# Values estimated by a neural network (not calculations)

With ML-r2SCAN+rVV10, we obtain for the (100) surface of Zn2InPS2 in Imm2 an ionization energy of 5.89 eV. Calculations on NbSn2 in contact with ZnO(0001) with ML-r²SCAN yield an interface energy of -0.14 J/m². With ML-r²SCAN, we obtain for U2SbRuC2N2(001) in I4/mmm, #139 a surface energy of 0.75 J/m2. With ML-r²SCAN, we obtain for Ca2Ga5O9I in Cm, #8 a predicted band gap of 2.78 eV. With ML-r²SCAN, we obtain for Hf2Ti11WC12 in Pnn2, #34 a bulk modulus of 242 GPa. With ML-r²SCAN, we obtain for V5Ag7Au3Se4S12 in P4, #75 a bulk modulus of 43.0 GPa. With ML-r²SCAN, we obtain for Sc6Cu11Sb5P2 in Fddd, #70 a plasma frequency of 1.85 eV. With ML-r²SCAN, we obtain for Zr as a dilute alloying solute in Pt a heat of solution from its element of -4.37 eV.